ML estimates for known or invented materials (not first-principles results):

ML-r²SCAN predicts that amorphous SiO2/HfO2 with an oxide layer of 75% Ti and 25% Rb (remark: a learned potential made the glass; this method failed a lab check; the HfO2 is largely crystalline) has a threshold shift of -0.692 V.

ML-r²SCAN gives orthorhombic NaNiO₃ in Cmmm, No. 65 an energy of formation of -0.98 eV/atom.

ML-r²SCAN predicts that orthorhombic Ca₅ZnGe₃O₁₂ in Pna2₁, No. 33 has a shear modulus of 39.2 GPa.

ML-r²SCAN+rVV10 predicts that orthorhombic Cs₄Te₃Se in Pbam, No. 55 (at 300 kelvin) has an isotopically pure lattice thermal conductivity of 0.42 W/(m K).

ML-r²SCAN+rVV10 with HSE06 band edges predicts that Ta(110) deposited on BaWO₄(001) (scheelite type) has an electron barrier of 1.53 eV.

ML-r²SCAN+rVV10 gives monoclinic MgIn₂S₄ (magnesium indium sulfide) in C2/m, No. 12 (remark: without LO-TO splitting) a top optical phonon of 370 cm-1.

ML-r²SCAN predicts that AuZr in contact with Al₂O₃ (remark: a learned potential made the glass) has a unrelaxed work of separation of 2.24 J/m².

ML-r²SCAN+rVV10 gives NiAl(110) on BaO-ended BaZrO3(001) (cubic perovskite structure) (remark: this method failed a lab check) a work of separation of 0.97 J/m².

ML-r²SCAN+rVV10 with HSE06 band edges gives Cr(110) on LiCl(110) (rock salt structure) an electron barrier of 2.83 eV.

ML-r²SCAN+rVV10 predicts that amorphous Ni94La6 oxynitride with 39% N (remark: a learned potential made the glass) has a Young's modulus of 101 GPa.

ML-r²SCAN gives a neutral Ce monovacancy (V_Ce) in triclinic La₄Ce₆Te₅O₁₀ in P1̄, No. 2 (under cerium-rich conditions) a defect formation energy of 3.98 eV.

an ML model of a learned potential predicts that amorphous 56.6GeO₂-15.8Ta₂O₅-15.8Al₂O₃-11.8TiO₂ (mol%) has a density of 4.28 g/cm³.

ML-r²SCAN predicts that the W/O-terminated diamond(001) contact has an interface energy of -1.44 J/m².

ML-r²SCAN+rVV10 gives amorphous As₈Te₇₂S₂₀ (remark: a learned potential made the glass) a formation energy of 0.11 eV/atom.

ML-r²SCAN+rVV10 with HSE06 band edges predicts that Ni(111) deposited on Cu₂O(111) (cuprite type) has an electron barrier of 0.98 eV.

ML-r²SCAN+rVV10 with HSE06 band edges predicts that trigonal Si₃N₄(101̄0)/YCuS₂(101) has a valence offset (film less substrate) of -0.98 eV.